{"formula": "face-centered cubic Ag (100)/rhombohedral RbSmSe2 (10-14)", "xc": "ML-r2SCAN+rVV10", "remark": "this method failed a lab check", "work of interfacial separation [J m-2]": 0.78}
{"formula": "Nd2Si2O7", "sg": "P21/c", "xc": "ML-DFT-HSE06", "remark": "4f levels left out", "predicted bandgap energy [eV]": 6.67}
{"formula": "cubic NiAl (110) deposited on cubic AlP (110)", "xc": "ML-r2SCAN+rVV10 with HSE06 band edges", "remark": "this method failed a lab check", "electron barrier height [eV]": 0.52}
{"formula": "Fm-3m RbF(100) on Fd-3m Ge(110)", "xc": "ML-r2SCAN+rVV10 with HSE06 band edges", "Ev(RbF) - Ev(Ge) [eV]": -3.93}
{"formula": "amorphous Sn46In26Zr15Zn13 oxide", "xc": "ML-r2SCAN+rVV10", "remark": "a learned potential made the glass", "formation energy relative to the pure elements [eV atom⁻¹]": -2.05}
{"formula": "R-3m PtCoO2(01-12) on P21/c NdCuS2(001)", "xc": "ML-r2SCAN+rVV10", "remark": "this method failed a lab check", "work of interfacial separation [J m-2]": 1.19}
{"formula": "trigonal Li2Sn2Te3", "sg": "P-3m1, No. 164", "case": "neutral Te vacancy defect (Vac_Te), Te-rich", "xc": "ML-DFT-r2SCAN", "defect formation energy [eV]": 2.30}
{"formula": "orthorhombic CuNi8Ag6Pd4", "sg": "Cmme, No. 67", "xc": "ML-r2SCAN+rVV10", "compression modulus [GPa]": 162}
{"formula": "Co52Fe38Ta10 glass", "xc": "ML-DFT-r2SCAN", "remark": "a learned potential made the glass", "gravimetric density [g/cm3]": 9.67}
{"formula": "Mg8Hg16Cd7ZnSe32", "sg": "I-42m", "case": "(001) surface", "xc": "ML-DFT-r2SCAN", "surface energy σ [J m-2]": 0.27}
{"formula": "LaYO3/Sr0.5Pb0.5Zr0.5Hf0.5O3 heterojunction, strained to KTa0.5Sb0.5O3 (001)", "xc": "an ML model of a dielectric-dependent hybrid + spin-orbit coupling", "remark": "this method failed a lab check", "Ec(Sr0.5Pb0.5Zr0.5Hf0.5O3) - Ec(LaYO3) [eV]": -2.14}
{"formula": "amorphous As29S5Se66", "xc": "ML-r2SCAN+rVV10", "remark": "a learned potential made the glass", "Young's modulus of elasticity [GPa]": 13.7}
{"formula": "tetragonal Rb2MgSiO4", "sg": "I-4, No. 82", "case": "neutral O vacancy defect (Vac_O), O-rich", "xc": "ML-DFT-HSE06", "defect formation energy [eV]": 5.98}
{"formula": "orthorhombic SbAs7O12", "sg": "Pccn, No. 56", "case": "neutral O vacancy defect (Vac_O), O-rich", "xc": "ML-DFT-r2SCAN", "defect formation energy [eV]": 2.89}
{"formula": "rhombohedral Zr13Nb6C18In2(0001) surface", "sg": "R-3m, No. 166", "xc": "ML-DFT-r2SCAN", "WF [eV]": 4.28}
{"formula": "amorphous Hf0.87Si0.07Al0.06O1.97", "xc": "ML-r2SCAN+rVV10", "remark": "a learned potential made the glass", "Young's modulus of elasticity [GPa]": 146}